Estimated by a model fitted to DFT

One C atom in place of a host Hf atom paired with the Fe_i defect at nearest-neighbour distance in monoclinic HfO2 (P21/c) was studied in ML-HSE06 (remark: shallow levels aren't counted), where its energy of the +3/+2 transition below the conduction band bottom equals 3.99 eV.